Task: estimate the ML-r²SCAN result for ScPd3In2 [P-3m1].
Answer: interconnect figure of merit ρλ 13.3 ×10⁻¹⁶ Ω m²

Q: What does ML-r²SCAN give for Y9Mn2Ga6Sn6 [P3, #143]?
A: The interconnect figure of merit ρλ is 46.8 ×10⁻¹⁶ Ω m².

Task: estimate the ML-r²SCAN result for Ti4Ni4GeBiW [P4/mmm, #123].
Answer: interconnect figure of merit ρλ 18.9 ×10⁻¹⁶ Ω m²

Task: estimate the ML-r²SCAN result for Ni4Sn2W5N7 [P3m1, #156].
Answer: interconnect figure of merit ρλ 29.7 ×10⁻¹⁶ Ω m²

Task: estimate the ML-r²SCAN result for La2IrAgIn [P21/m].
Answer: interconnect figure of merit ρλ 23.3 ×10⁻¹⁶ Ω m²

Task: estimate the ML-r²SCAN result for Ti3ZnSn2 [P4/mmm, #123].
Answer: interconnect figure of merit ρλ 17.0 ×10⁻¹⁶ Ω m²

Q: What does ML-r²SCAN give for MnCu7Ag12Pt4 [P4mm, #99]?
A: The interconnect figure of merit ρλ is 13.7 ×10⁻¹⁶ Ω m².

Task: estimate the ML-r²SCAN+rVV10 result for Lu3Mg2Sc4S9 [Cmmm].
Answer: interconnect figure of merit ρλ 17.4 ×10⁻¹⁶ Ω m²

Task: estimate the ML-r²SCAN result for PdPt9Sb2 [P4/mmm, #123].
Answer: interconnect figure of merit ρλ 16.9 ×10⁻¹⁶ Ω m²

Q: What does ML-r²SCAN give for Ba2Sr7Sm2 [C2/m, #12]?
A: The interconnect figure of merit ρλ is 60.2 ×10⁻¹⁶ Ω m².

Task: estimate the ML-r²SCAN result for YTi5Ni6 [Cmmm].
Answer: interconnect figure of merit ρλ 13.4 ×10⁻¹⁶ Ω m²

Task: estimate the ML-r²SCAN result for BaMg3Ga2Ag4P8 [C2/m, #12].
Answer: interconnect figure of merit ρλ 83 ×10⁻¹⁶ Ω m²